{"formula": "tetragonal V2LiClO7", "sg": "P42/ncm, #138", "case": "(100) surface, from the bulk band edges", "xc": "ML-DFT-r2SCAN", "valence band maximum below the vacuum level [eV]": 7.6}
{"formula": "amorphous Si81Ti14Al5 oxynitride with 26% N", "xc": "ML-DFT-r2SCAN", "remark": "a learned potential made the glass", "predicted bandgap with tail states [eV]": 2.1}
{"formula": "In0.25Al0.75P/In0.4375Al0.5Ga0.0625Sb on In0.1875Al0.8125Sb(001)", "xc": "ML-HSE06 + SOC", "remark": "this method failed a lab check", "Ec(second layer) - Ec(first layer) [eV]": 0.8}
{"formula": "amorphous Si42La39Al19 oxide", "xc": "ML-DFT-r2SCAN", "remark": "a learned potential made the glass", "predicted bandgap with tail states [eV]": 4.5}
{"formula": "monoclinic Pd4YBa3", "sg": "Pm, #6", "xc": "ML-DFT-r2SCAN", "predicted bandgap [eV]": 0.0}
{"formula": "InGa3N4", "sg": "P-43m", "case": "Fe on Ga's site", "xc": "ML-DFT-HSE06", "remark": "further charges may be stable", "(0/+) donor level above the valence band [eV]": 0.1}
{"formula": "orthorhombic LiLa2CsTeSe3", "sg": "Cmcm, #63", "xc": "ML-r²SCAN+rVV10", "predicted bandgap [eV]": 1.9}
{"formula": "amorphous Ti33Si30P20S17 oxide", "xc": "ML-r²SCAN with HSE06's shift", "remark": "a learned potential made the glass; this method failed a lab check", "predicted Eg (Tauc) [eV]": 4.4}